CuScSnS3 (Pnma, no. 62), for T = 300 K by ML-r²SCAN => κL (isotopically pure) 1.2 W/m-K
BaVH3 (Cm, no. 8) by ML-r2SCAN+U => G 30 GPa
Sr3Ca3Pd4 (Amm2, no. 38) by ML-r²SCAN => plasma energy ħω_p 2.3 eV
La2Y3Mn3Fe5Si8 (R-3m) by ML-r2SCAN+rVV10 => bulk modulus 97 GPa
Sr3Ag2Al3 (Cmcm, no. 63), (010) face by ML-r²SCAN => workfunction 2.5 eV
TmMg (110) on top of cubic CdSe (110) by ML-r2SCAN+rVV10 (remark: this method failed a lab check) => W_sep 1.8 J m-2
Sr6Sn2NS (Fm-3m, no. 225), Sn–Sr exchange defect, charge: 0 by ML-r²SCAN => E_f (close antisite pair) 4.3 eV
Ti5InC4 (R-3m, no. 166), neutral Ti-site vacancy (V_{Ti}), Ti-rich limit by ML-r²SCAN => formation energy E_f 5.3 eV
single-layer SnO in contact with CuZn (110) by ML-r2SCAN+rVV10 => rigid work of separation 0.9 J m-2
GeSe3S (P21, no. 4), (102) face, from the bulk band edges by ML-r2SCAN+rVV10 => VBM depth below vacuum 5.8 eV
Au (001) coating on BaSO4 (100) by ML-r2SCAN+rVV10 (remark: this method failed a lab check) => W_sep 0.4 J m-2
SnO2 (101) contacted by FeAl3Si2 (100), lattice match 3 by ML-r2SCAN+rVV10 with HSE06 band edges (remark: this method failed a lab check) => n-SBH -0.4 eV
a-HfO2 with a largely disordered Sr3Nb metal gate, interfacial oxygen 7 nm⁻² by ML-r²SCAN (remark: a learned potential made the glass; this method failed a lab check) => WF_eff 3.3 eV
Lu3Fe3NbSi2O14 (P321, no. 150) by ML-r2SCAN+U and HSE06 => electronic dielectric constant 3.8
As0.48Se0.3S0.22 glass by ML-r²SCAN (remark: a learned potential made the glass) => static relative permittivity εr 11
VNi2Ga on CdSe(0001) by ML-r2SCAN with HSE06 band edges (remark: this method failed a lab check) => n-SBH -0.4 eV